Approximate values from a learned model for real and hypothetical materials.

Formula  Symmetry  Method  Result
KSmP4O12  C2/c  ML-HSE06  birefringence δ 0.021
Sr4P2O(001)/Si(111) interface, lattice match 3  -  ML-r2SCAN+rVV10  minimum distance across the interface d_min 2.32 Å
Sc5Ga5Ag12  Pm  ML-r2SCAN  CIE L* 80.5
Ga2Cr3F8  P-1  ML-r2SCAN+U+rVV10  v_m 1.82 km s⁻¹
Nd2CoO4  P42/ncm  ML-r2SCAN+U  m_h (∥ ab) 2.27 mₑ
Ba18ZrSb4Ir6O42  P-1  ML-r2SCAN shifted to the HSE06 gap  direct optical absorption onset E_onset at 1 μm⁻¹ 1.62 eV
BaCoGe  Pnma  ML-r2SCAN  vibrational Helmholtz free energy at 200 K -7.9 meV atom⁻¹
V10Ni9Sn  Cm  ML-r2SCAN  theoretical density 7.88 g/cm^3
RaMnOSe  Cmc21  ML-r2SCAN  vibrational Helmholtz free energy at 1000 K -419 meV atom⁻¹
Ag3PTe4  Pmn21  ML-r2SCAN+rVV10 shifted to the HSE06 gap  direct contribution to the absorption coefficient at 589 nm 24.0 per μm
Sc6AsO5  C2/m  ML-r2SCAN+rVV10  DOS at the Fermi level (SOC included) 0.387 per eV per atom
RbAsS6  P21/m  ML-r2SCAN+rVV10  elastic tensor component C13 7 GPa